We used a machine-learned model to estimate what the named method would give for every value below; these are not calculations or measurements. Some random noise has been added.

In surrogate r2SCAN, the relaxed separation work associated with an overlayer of Ni(111) on Y2O3(110) (bixbyite structure) with Ti at 2/3 monolayer coverage at the buried interface (remark: not checked against measurements) is 2.2 J/m2.
The surrogate r2SCAN+rVV10 relaxed work of adhesion for the Sb(0001)/fluorite-type SrF2(111) interface with 7.0 Cr atoms per square nanometre (remark: this method failed a lab check: a work of adhesion's change between two substrates) is 0.6 J/m2.
We consider CoAl(110) on FeB-type ZrSi(111) with 0.33 ML of H between them (remark: this method has passed no lab check, and failed one on pairs that react), for which the surrogate r2SCAN+rVV10 work of separation (relaxed separated slabs minus the joined interface, per unit area, with the impurity on its preferred side) is 2.6 J/m².
Evaluating the relaxed interfacial work of separation for Au(001) on O-ended PtCoO2(0001) (delafossite structure) with 4.9e14 C atoms per square centimetre where the two meet (remark: not checked against measurements) with surrogate r2SCAN gives about 1.19 J/m².
We report the surrogate r2SCAN work of adhesion (energy per area to part the interface into relaxed surfaces, leaving the impurity where the energy is lower) for Sn(100)/anti-anatase-type Mo2N(101) with 0.75 ML of Cl between film and substrate (remark: not checked against measurements) as 0.2 J/m².
The surrogate r2SCAN prediction for the interfacial work of separation (both surfaces relaxed, impurity retained by the one that binds it more strongly) of the Nb(110)/YB-ended aluminium diboride-type YB2(11-21) interface with an amount of Mn equivalent to 1.08 ML (remark: not checked against measurements) is about 4.7 J/m2.
For a system consisting of the Cu(001)/zircon-type HfSiO4(101) boundary decorated with 6.0e14 O atoms per square centimetre (remark: not checked against measurements), the surrogate r2SCAN relaxed work of adhesion is 0.9 J/m2.
For a system consisting of Ce(111) on MoB(110) (α-MoB structure) with a sheet density of 4.0e14 Al atoms per cm² trapped beneath the film (remark: this method has passed no lab check, and failed one on pairs that react), the surrogate r2SCAN+rVV10 work of separation after relaxation is about 3.56 J/m2.
With the surrogate r2SCAN+rVV10 functional, the relaxed work of separation (cost per unit area of detaching the film, with the impurity on the more favourable face) for the Au(001)-on-Hf-ended orthorhombic perovskite-type SrHfO3(101) interface carrying Mg at 4.5 atoms per nm² (remark: this method failed a lab check: a work of adhesion's change between two substrates) works out to 2.1 J/m2.
When the Co(0001)/HfO2(001) (tetragonal zirconia structure) stack with 1/2 ML of N between the layers (remark: not checked against measurements) is treated with surrogate r2SCAN, the relaxed separation work is 0.6 J/m².
Turning to a layer of TiN(001) on a substrate of molybdenum disilicide-type WSi2(001) with N at an areal density of 4.9 nm^-2 sandwiched between them (remark: this method has passed no lab check, and failed one on pairs that react), the surrogate r2SCAN+rVV10 interfacial work of separation (both surfaces relaxed, impurity retained by the one that binds it more strongly) amounts to 1.93 J/m2.
Surrogate r2SCAN+rVV10 relaxed interfacial work of separation for Ce(111) deposited over O at a dose of 4.0e14 cm^-2 on MoB(110) (α-MoB structure) (remark: this method has passed no lab check, and failed one on pairs that react): 2.6 J/m2.
For the work of separation (relaxed, with the impurity staying on whichever surface gives the lower energy) of a layer of Pd(111) on a substrate of ZrO2(111) (baddeleyite structure) with an amount of N equivalent to 0.47 ML sandwiched between them (remark: this method failed a lab check: a work of adhesion's change between two substrates), surrogate r2SCAN+rVV10 yields 0.3 J/m2.
For reference, the surrogate r2SCAN separation energy per unit area (after relaxation, impurity kept on the side that minimizes the energy) for Pt(111) on IrO2(110) (rutile structure) with B at an areal density of 11.3 nm^-2 between them (remark: not checked against measurements) is 3.62 J/m².
With surrogate r2SCAN+rVV10, the relaxed work of separation (cost per unit area of detaching the film, with the impurity on the more favourable face) for LiTaO3(11-20) (lithium niobate structure) covered first with O impurities at 1.1e15 cm⁻² and then with Ni(111) (remark: this method failed a lab check: a work of adhesion's change between two substrates) is 0.4 J/m².
The film-substrate work of separation (including relaxation, with the impurity remaining on the surface where it is more stable) for B-ended TaB2(0001) (aluminium diboride structure) covered first with H impurities at 6.9e14 cm⁻² and then with Be(0001) (remark: not checked against measurements), according to surrogate r2SCAN, is 0.5 J/m2.
If you need the relaxed separation work for the TiAl(101)/Ti-ended Ti5Si3(0001) (Mn5Si3 structure) interface after the addition of 7.3 atoms of S per square nanometre (remark: not checked against measurements), surrogate r2SCAN gives 1.39 J/m2.
Note that the surrogate r2SCAN relaxed work of separation (impurity left on the energetically preferred surface) for Pd(111) in contact with C-ended tungsten carbide-type WC(0001) across an interface containing 12.5 atoms/nm² of C (remark: not checked against measurements) is 3.1 J/m2.
